Values estimated by a neural network for real and hypothetical materials.

Q: What does ML-r2SCAN+rVV10 give for amorphous Si62Zr38 oxide (remark: a learned potential made the glass)?
A: The density is 3.32 g/cm^3.

Task: estimate the ML-r²SCAN result for Fe70Ge7P23 amorphous alloy (at.%) (remark: a learned potential made the glass).
Answer: density 7.09 g/cm^3

Q: What does ML-r2SCAN+rVV10 give for amorphous As36Sb10Sn9Te45 (remark: a learned potential made the glass)?
A: The density is 5.61 g/cm^3.

Task: estimate the ML-r²SCAN result for amorphous Co66B29Ta5 (remark: a learned potential made the glass).
Answer: density 8.95 g/cm^3

Q: What does ML-r2SCAN+rVV10 give for a-(TiO2)0.807(Nb2O5)0.091(Ga2O3)0.045(ZrO2)0.057 (remark: a learned potential made the glass)?
A: The density is 4.24 g/cm^3.

Q: What does ML-r2SCAN+rVV10 give for amorphous Si56Al25Ti15Zr4 oxide (remark: a learned potential made the glass)?
A: The density is 2.67 g/cm^3.

Q: What does ML-r2SCAN+rVV10 give for a-(Nb2O5)0.235(ZnO)0.336(TiO2)0.322(Ta2O5)0.107 (remark: a learned potential made the glass)?
A: The density is 5.25 g/cm^3.

Task: estimate the ML-r2SCAN+rVV10 result for amorphous Ti42Na37Al21 oxide (remark: a learned potential made the glass).
Answer: density 3.13 g/cm^3